Surrogate-model predictions

monoclinic hafnium oxide, nearest-neighbor Ni<sub>i</sub>–Sc<sub>Hf</sub> pair; ML-predicted hybrid DFT (HSE06); binding energy of the complex (positive if bound) for Fermi energy at the conduction band edge: -0.07 eV